Estimated by a model fitted to DFT

Crystal  Functional  Ideal work of separation (W_sep) [J/m2]
YRh2 (111) [Fd-3m]/Ti3O (10-10) [P-31c] junction  estimated r2SCAN+rVV10  3.69